Surrogate-model predictions

interface between Nb (110) and CaMoO4 (001) (scheelite structure) | surrogate r2SCAN+rVV10 (remark: this method failed a lab check: a work of adhesion's change between two substrates) | W_sep 2.02 J/m^2
tetragonal TaO2 (100)/orthorhombic Li2PdO2 (001) | surrogate r2SCAN+rVV10 (remark: this method failed a lab check: work of separation) | W_sep 1.56 J/m^2